{"formula": "Zr2Fe2BiO4", "sg": "I41/amd", "xc": "ML-r2SCAN", "shear modulus [GPa]": 51}
{"formula": "rhombohedral SrLa2Te4 (0001)", "sg": "R-3m", "xc": "ML-r2SCAN", "ionization energy [eV]": 6.33}